Estimates for ideal, clean interfaces

crystal; theory; remark; work of separation per unit area [J m⁻²]
SrMg(110) (Pm-3m) with a NbP(101) (I4_1md) overlayer; surrogate r²SCAN+rVV10; -; 2.54
Ga2O3(100) (C2/m) with a NdCd(100) (Pm-3m) overlayer; surrogate r²SCAN+rVV10; this method failed a lab check: work of separation; 1.8
BaAu2O4(100) (I4_1/a) with a MoGe2(001) (Pnma) overlayer; surrogate r²SCAN+rVV10; this method failed a lab check: work of separation; 3.47
Nb3Al2C(100) (P4_132) with a CoSn(20-21) (P6/mmm) overlayer; surrogate r²SCAN+rVV10; -; 3.17
LiBr(100) (Fm-3m) with a SrNb6O16(010) (Amm2) overlayer; surrogate r²SCAN+rVV10; -; 0.54
P63/mmc Ru(10-11) on P42/mnm MgSb2O6(100); surrogate r²SCAN+rVV10; this method failed a lab check: work of separation; 2.4
CdZnTe2(112) (P-4m2) [zincblende (110)] with a Ni(100) (Fm-3m) overlayer; surrogate r²SCAN+rVV10; this method failed a lab check: work of separation; 1.79
LuPO4(110) (I4_1/amd) with a Hf3AlN(001) (Cmcm) overlayer; surrogate r²SCAN+rVV10; this method failed a lab check: work of separation; 1.13